Estimates, from a fitted model

For each compound: ML-estimated atomic volume [Å³]; ML-estimated Debye temperature Θ_D [K]; ML-estimated enthalpy of formation ΔH_f [eV/atom]; ML-estimated bulk modulus B [gigapascals]; ML-estimated melting point T_m [K]
Ag4H6C6I5BrO2 is 20 129 -0.21 13.5 570
BaO15Te10 is 17.1 235 -1.22 40.7 980
Cd2H5Si2Se2N5O8 is 12.6 292 -1.01 31.9 690
Rb3Ru2H3O12 is 15.7 209 -1.15 19.7 610
MnNi2O4 is 9.9 499 -1.59 175 1800
K2Li3P3O10 is 13.3 441 -2.64 37.6 1100
monoclinic AuCl4Cs (P21/c) is 31 112 -1.09 12.1 550
PrS3Yb is 23 273 -2.28 80 1800